Estimates, from a fitted model

# ML-estimated thermal conductivity [W m⁻¹ K⁻¹]; ML-estimated energy of formation [eV/atom]; ML-estimated melting point [K]; ML-estimated characteristic Debye temperature [kelvin]
Er2GeMn2O8 = 2.6 -2.8 1900 457
Ca6YbB5O15 = 3.7 -3.2 1800 511
Cu6AsSe6 = 0.9 -0.17 940 225
Ge0.8Si0.2I2 = 0.70 -0.29 530 127
Ga2CuO4 = 6.2 -1.9 1600 517
Ga2Os = 7.7 -0.25 1700 408
AgBiSBr2 = 0.38 -0.53 760 153
NdSbTe3 = 0.9 -0.9 1200 180